Estimated by a model fitted to DFT

When Pa-3 PdAs2(110) on P21/m TaSe3(001) is calculated with ML-estimated r²SCAN+rVV10, the work of separation is 0.67 J/m². We ran ML-estimated r²SCAN+rVV10 on tetragonal SnO2(110) covered by tetragonal Mn2Au(001) (remark: this method failed a lab check: work of separation) and found that its work of separation is 2.44 J/m². We ran ML-estimated r²SCAN+rVV10 on cubic Al(100) covered by hexagonal ZrTe(11-20) and found that its work of separation is 1.44 J/m². When orthorhombic ZrSi2(010) covered by orthorhombic TaIrTe4(001) is calculated with ML-estimated r²SCAN+rVV10, the work of separation is 1.41 J/m². When cubic BaF2(110) covered by tetragonal MoSi2(001) is calculated with ML-estimated r²SCAN+rVV10 (remark: this method failed a lab check: work of separation), the work of separation is 0.7 J/m². When Ia-3 Pr2O3(110) on Fd-3m Ge(110) is calculated with ML-estimated r²SCAN+rVV10, the work of separation is 1.46 J/m². When trigonal MgCl2(0001) covered by orthorhombic Y3TaO7(110) is calculated with ML-estimated r²SCAN+rVV10, the work of separation is 0.33 J/m². We ran ML-estimated r²SCAN+rVV10 on orthorhombic LaRh(001) covered by cubic ThGe(100) and found that its work of separation is 2.06 J/m². When trigonal SnSe2(0001) covered by orthorhombic AlInN2(110) [wurtzite (10-10)] is calculated with ML-estimated r²SCAN+rVV10, the work of separation is 0.55 J/m². We ran ML-estimated r²SCAN+rVV10 on hexagonal NbAu2(10-10) covered by hexagonal Zr5Ge3(0001) and found that its work of separation is 4.01 J/m². We ran ML-estimated r²SCAN+rVV10 on P6/mmm ThNi2(10-10) on I4/mmm Bi2O2Se(103) (remark: this method failed a lab check: work of separation) and found that its work of separation is 2.57 J/m². When cubic TbMg(110) covered by orthorhombic Ag3Sn(100) is calculated with ML-estimated r²SCAN+rVV10, the work of separation is 2.03 J/m². We ran ML-estimated r²SCAN+rVV10 on orthorhombic K2S3(100) covered by cubic Ta(110) (remark: this method failed a lab check: work of separation) and found that its work of separation is 3.26 J/m². We ran ML-estimated r²SCAN+rVV10 on rhombohedral BaTiF6(10-10) covered by orthorhombic NiSi(001) (remark: this method failed a lab check: work of separation) and found that its work of separation is 0.43 J/m². When cubic TbZn(111) covered by cubic Cs(100) is calculated with ML-estimated r²SCAN+rVV10, the work of separation is 0.78 J/m². When cubic Ba3SnO(111) covered by cubic K(111) is calculated with ML-estimated r²SCAN+rVV10, the work of separation is 0.6 J/m². When monoclinic TaSb2(20-1) covered by cubic HfRu(100) is calculated with ML-estimated r²SCAN+rVV10, the work of separation is 2.96 J/m². We ran ML-estimated r²SCAN+rVV10 on cubic ZnTe(110) covered by orthorhombic FeAl6(100) (remark: this method failed a lab check: work of separation) and found that its work of separation is 0.98 J/m². We ran ML-estimated r²SCAN+rVV10 on Fm-3m NaI(110) on I-42d ZnGeP2(110) and found that its work of separation is 0.33 J/m². We ran ML-estimated r²SCAN+rVV10 on cubic C(100) covered by tetragonal Fe2B(211) (remark: this method failed a lab check: work of separation) and found that its work of separation is 4.76 J/m². We ran ML-estimated r²SCAN+rVV10 on tetragonal CuGaSe2(110) covered by hexagonal Mo2GaC(0001) (remark: this method failed a lab check: work of separation) and found that its work of separation is 2.74 J/m². We ran ML-estimated r²SCAN+rVV10 on Pnma NiSi(001) on Fm-3m ScN(100) (remark: this method failed a lab check: work of separation) and found that its work of separation is 2.09 J/m². We ran ML-estimated r²SCAN+rVV10 on P63/mmc VP(10-10) on Pnma BaH2(100) (remark: this method failed a lab check: work of separation) and found that its work of separation is 1.3 J/m². When TaN(10-10) (P-6m2) covered by cubic Cu(110) is calculated with ML-estimated r²SCAN+rVV10, the work of separation is 2.01 J/m². We ran ML-estimated r²SCAN+rVV10 on Pm-3m ThRh3(111) on P63/mmc InGaO3(0001) (remark: this method failed a lab check: work of separation) and found that its work of separation is 2.47 J/m². When rhombohedral TeO3(0001) covered by tetragonal MoO2(101) is calculated with ML-estimated r²SCAN+rVV10 (remark: this method failed a lab check: work of separation), the work of separation is 3.71 J/m². We ran ML-estimated r²SCAN+rVV10 on monoclinic ZnWO4(010) covered by hexagonal Ti(10-10) (remark: this method failed a lab check: work of separation) and found that its work of separation is 3.15 J/m². When orthorhombic Nb3B4(101) covered by hexagonal NbAu2(10-11) is calculated with ML-estimated r²SCAN+rVV10, the work of separation is 4.2 J/m². We ran ML-estimated r²SCAN+rVV10 on Cmcm Y3Ge4(001) on Pm-3m PrHg(110) and found that its work of separation is 1.72 J/m². When orthorhombic Cr3C2(101) covered by cubic NiMnSb(100) is calculated with ML-estimated r²SCAN+rVV10, the work of separation is 3.63 J/m². When TiSi2(111) (Fddd) covered by cubic NbIr3(100) is calculated with ML-estimated r²SCAN+rVV10, the work of separation is 4.99 J/m². When an Ag(111) coating on BaF2(111) is calculated with ML-estimated r²SCAN+rVV10 (remark: this method failed a lab check: a work of adhesion's change between two substrates), the work of separation is 0.44 J/m².